Calculated results with some random noise added

approximate HSE06 predicts that Hᵢ-B_Be in α-BeO has a pair binding energy for B_Be¹⁺ + Hᵢ¹⁻ → (B_Be-Hᵢ)⁰ (positive if bound) of 1.25 eV.

approximate HSE06 predicts that Hf_Al-Cl_O in α-Al₂O₃ (space group R3̄c) (remark: the host may rearrange around Cl_O–Hf_Al(-2); the host may rearrange around Cl_O(-1)) has a pair binding energy for Cl_O¹⁻ + Hf_Al¹⁻ → (Cl_O-Hf_Al)²⁻ (positive if bound) of 1.61 eV.

approximate HSE06 gives Ca_Zr-Ca_Zr in monoclinic ZrO₂ (space group P2₁/c) a pair binding energy for Fermi energy at the conduction band edge (positive if bound) of -0.65 eV.

approximate HSE06 predicts that V_C-As_Si in 4H-SiC (space group P6₃mc) has a pair binding energy for Fermi energy at the valence band edge (positive if bound) of 0.26 eV.